Surrogate-model predictions for real and hypothetical materials:

[ML-r2SCAN+rVV10] Ga(010)–TaSi₂(0001) interface (remark: this method failed a lab check): contact angle = 29 degrees
[ML-r2SCAN+rVV10] K(110)–MgF₂(100) interface (remark: this method failed a lab check): contact angle = 52 degrees
[ML-r2SCAN+rVV10] Cu(111) on LiF(110) (rock salt structure) (remark: this method failed a lab check): contact angle = 135 degrees
[ML-r2SCAN+rVV10] CuAu(101)–Ta-terminated ε-TaN-structured TaN(0001) interface (remark: this method failed a lab check): contact angle = 0 degrees
[ML-r2SCAN+rVV10] TiN(001)–Sr-terminated SrMoO₃(001) interface (remark: this method failed a lab check): contact angle = 118 degrees
[ML-r2SCAN+rVV10] Al₃Sc(111)–Si-terminated CoSi(111) interface (remark: this method failed a lab check): contact angle = 15 degrees
[ML-r2SCAN+rVV10] TiAl(101) on N-ended Ta2N(0001) (ε-Fe2N structure) (remark: this method failed a lab check): contact angle = 32 degrees
[ML-r2SCAN+rVV10] Pd(111)–BeAl₂O₄(100) interface (remark: this method failed a lab check): contact angle = 98 degrees
[ML-r2SCAN+rVV10] CuAu(101) on TaN(110) (rock salt structure) (remark: this method failed a lab check): contact angle = 1 degrees
[ML-r2SCAN+rVV10] Au(111)–Ti-terminated Ti₅Si₃(0001) interface (remark: this method failed a lab check): contact angle = 1 degrees
[ML-r2SCAN+rVV10] Sb(0001)–Ta₂O₅(110) interface (remark: this method failed a lab check): contact angle = 70 degrees
[ML-r2SCAN+rVV10] Ca(111)–AlF₃(10−10) interface (remark: this method failed a lab check): contact angle = 25 degrees
[ML-r2SCAN+rVV10] NiAl(110)–MoO₂(−101) interface (remark: this method failed a lab check): contact angle = 104 degrees
[ML-r2SCAN+rVV10] V(110)–Y₂Si₂O₇(110) interface (remark: this method failed a lab check): contact angle = 115 degrees
[ML-r2SCAN+rVV10] CoAl(110)–LiGaO₂(010) interface (remark: this method failed a lab check): contact angle = 115 degrees
[ML-r2SCAN+rVV10] K(110)–brookite-structured TiO₂(110) interface (remark: this method failed a lab check): contact angle = 0 degrees